Machine-learning estimates for possibly hypothetical materials (not first-principles results)

Calculations on Fe3NiP3 [Pnma] with ML-r2SCAN yield a shear modulus G of 101 GPa.
Calculations on Be13Si3B6C2 [#115] with ML-r2SCAN yield a shear modulus G of 196 GPa.
With ML-r2SCAN, we obtain for Pb4CaSr3O12 [#4] a shear modulus G of 54 GPa.
Calculations on IrTeSe3 [#2] with ML-r²SCAN+rVV10 yield a shear modulus G of 19 GPa.
With ML-r²SCAN+U, we obtain for NH4NaMgP2O7·3H2O [#9] a shear modulus G of 23 GPa.
With ML-r2SCAN, we obtain for Ni3Mo2Ge [#166] a shear modulus G of 133 GPa.
With ML-r²SCAN+U, we obtain for Cu8Mn6Gd6Ba5O29 [#2] a shear modulus G of 63 GPa.
Calculations on Hg2NiCuZn2Sr2F16 [#2] with ML-r2SCAN yield a shear modulus G of 24 GPa.
Calculations on Sr2SbN2Br [#166] with ML-r2SCAN yield a shear modulus G of 21 GPa.
Calculations on In3Ba4 [#166] with ML-r2SCAN yield a shear modulus G of 11 GPa.
Calculations on RbLi8Sb3 [#193] with ML-r²SCAN+rVV10 yield a shear modulus G of 21 GPa.
Calculations on Ba3CaThZr3Te3As9 [P1] with ML-r²SCAN+rVV10 yield a shear modulus G of 30 GPa.